Machine-learning estimates, not calculations

- fcc Cu(100) grown on rhombohedral LiPb(10-11): ML-predicted r²SCAN+rVV10 ideal work of separation (W_sep) 1.95 J/m^2
- cubic BaSe(100) grown on orthorhombic Sr2Sn(100): ML-predicted r²SCAN+rVV10 ideal work of separation (W_sep) 0.61 J/m^2
- trigonal Ti6O(0001) grown on L12 ThRh3(111): ML-predicted r²SCAN+rVV10 ideal work of separation (W_sep) 5.04 J/m^2
- α-B6O(01-12) grown on cubic GaP(110): ML-predicted r²SCAN+rVV10 ideal work of separation (W_sep) 1.9 J/m^2
- orthorhombic Cu3Sn(100) grown on 1T-PtTe2(0001): ML-predicted r²SCAN+rVV10 ideal work of separation (W_sep) 0.79 J/m^2
- hexagonal BaAg5(11-21) grown on monoclinic YNbO4(010): ML-predicted r²SCAN+rVV10 (remark: this method failed a lab check: work of separation) ideal work of separation (W_sep) 0.7 J/m^2
- face-centered cubic Pt(110) grown on orthorhombic LaRhO3(001): ML-predicted r²SCAN+rVV10 (remark: this method failed a lab check: work of separation) ideal work of separation (W_sep) 2.66 J/m^2
- hexagonal NiSb(0001) grown on hexagonal Tm(0001): ML-predicted r²SCAN+rVV10 ideal work of separation (W_sep) 3.81 J/m^2
- Fm-3m CaF2(111) on P-3m1 CaI2(0001): ML-predicted r²SCAN+rVV10 ideal work of separation (W_sep) 0.2 J/m^2
- orthorhombic La3TaO7(100) grown on B1 CdO(100): ML-predicted r²SCAN+rVV10 ideal work of separation (W_sep) 1.01 J/m^2
- Fd-3m Ag2MoO4(110) on F-43m InSb(110): ML-predicted r²SCAN+rVV10 ideal work of separation (W_sep) 0.79 J/m^2
- cubic Rb2Se(111) grown on cubic SrTiO3(110): ML-predicted r²SCAN+rVV10 ideal work of separation (W_sep) 0.29 J/m^2
- P-3m1 TiSe2(0001) on Pm-3m FeNi3(111): ML-predicted r²SCAN+rVV10 ideal work of separation (W_sep) 1.54 J/m^2
- P4/nmm Ta2Se(001) on P63/mmc Pm(0001): ML-predicted r²SCAN+rVV10 ideal work of separation (W_sep) 1.51 J/m^2
- Pd(001)/B-terminated ReB2(0001) (rhenium diboride structure): ML-predicted r²SCAN+rVV10 (remark: this method has passed no lab check, and failed one on pairs that react) separation work 3.44 J/m^2
- face-centered cubic Al(111) grown on tetragonal BiOBr(001): ML-predicted r²SCAN+rVV10 (remark: this method failed a lab check: work of separation) ideal work of separation (W_sep) 0.3 J/m^2